Compound  Space group  Functional  Result
Sc₆Ca₁₂Ba₈O₂₉  C2/m  ML-r2SCAN  electronic contribution to the dielectric constant from r2SCAN 3.9
PdB2O6  Fmm2  ML-r2SCAN  ε_inf 5.9
ordered GdAl₀.₅Ga₀.₅O₃  C2  ML-HSE06  ε_inf 4.0
Ba4Ca2Mg3Cr3O18  P-3m1  ML-r²SCAN+U and PBEsol+U  ε_inf 4.3
Zr₃K₄Se₁₄  C2/c  ML-r2SCAN  electronic contribution to the dielectric constant from r2SCAN 6.3
C₁₄H₁₈N₃OP  Cmc2₁  ML-HSE06  ε_inf 2.7
Hg₁₂Mn₃Zr₃Te₁₆O₅  Cc  ML-r2SCAN  electronic contribution to the dielectric constant from r2SCAN 10
Cu2AlGaS4  P2/c  ML-r2SCAN  ε_inf 6.9
Cr₂GdLiO₈  I4̄m2  ML-r2SCAN  ε_inf 4.0
CrSnF7  Imma  ML-r²SCAN+U and PBEsol+U  ε_inf 2.3
LaBBe2O5  Cc  ML-r2SCAN  ε_inf 3.6
TlRb₄F₅  I4  ML-r2SCAN  electronic contribution to the dielectric constant from r2SCAN 2.4